Machine-learning estimates, not calculations

HoRh(100)/rhombohedral BaTiO3(11-20) interface; ML-r2SCAN+rVV10 (remark: this method failed a lab check: work of separation); work of separation: 2.1 J m-2
LaZn5(10-10)/GaAs(110) interface; ML-r2SCAN+rVV10 (remark: this method failed a lab check: work of separation); work of separation: 2 J m-2